Neural-network predictions for real and hypothetical materials (not simulated directly).

Mo2GaC(0001) grown on YNi2(110), fit 4
functional: ML-r2SCAN+rVV10
remark: this method failed a lab check
W_sep: 4.29 J m⁻²

Nb2O5(100) grown on MgSiN2(010)
functional: ML-r2SCAN+rVV10
remark: this method failed a lab check
W_sep: 2.88 J m⁻²

Pnma BaSi2O5(100) on Cmcm InVO4(010)
functional: ML-r2SCAN+rVV10
remark: this method failed a lab check
W_sep: 0.31 J m⁻²

Pt(100) grown on HfSiS(001)
functional: ML-r2SCAN+rVV10
remark: this method failed a lab check
W_sep: 2.11 J m⁻²

orthorhombic perovskite BaTiO3(100) grown on tetragonal YSi2(001)
functional: ML-r2SCAN+rVV10
remark: this method failed a lab check
W_sep: 1.62 J m⁻²

Ni3P(110) grown on PdHg(110)
functional: ML-r2SCAN+rVV10
remark: this method failed a lab check
W_sep: 2.15 J m⁻²

In(110) grown on Ni3Zr(11-23) [R-3c], fit 4
functional: ML-r2SCAN+rVV10
remark: this method failed a lab check
W_sep: 2.80 J m⁻²

LaPt2(100) grown on AlInP2(100) [zincblende (110)]
functional: ML-r2SCAN+rVV10
remark: this method failed a lab check
W_sep: 2.03 J m⁻²

P63/mmc MoS2(0001) on R-3m AgScO2(01-12)
functional: ML-r2SCAN+rVV10
remark: this method failed a lab check
W_sep: 0.46 J m⁻²

SiC(110) [F-43m] grown on InF3(0001)
functional: ML-r2SCAN+rVV10
remark: this method failed a lab check
W_sep: 2.05 J m⁻²

cubic GeTe(100) grown on La2Hf2O7(110)
functional: ML-r2SCAN+rVV10
remark: this method failed a lab check
W_sep: 0.51 J m⁻²

Zr2InN(0001) grown on Ba3In2O6(001), fit 2
functional: ML-r2SCAN+rVV10
remark: this method failed a lab check
W_sep: 2.24 J m⁻²

Pm-3m BaMoO3(100) on P63/mmc V2AlC(10-10)
functional: ML-r2SCAN+rVV10
remark: this method failed a lab check
W_sep: 1.79 J m⁻²

Ag(111) grown on SrAu2O4(100)
functional: ML-r2SCAN+rVV10
remark: this method failed a lab check
W_sep: 1.88 J m⁻²

Sc2O3(110) grown on InSb(110)
functional: ML-r2SCAN+rVV10
remark: this method failed a lab check
W_sep: 0.40 J m⁻²

Cu3TaTe4(100) grown on KBr(100), fit 2
functional: ML-r2SCAN+rVV10
remark: this method failed a lab check
W_sep: 0.48 J m⁻²